crystal; space group; system; functional; migration energy ΔEm [eV]
BeAs₂; No. 14; Be diffusion via vacancies, ion charge: 2, path: the easiest; ML-HSE06 on a learned potential's paths; 1.92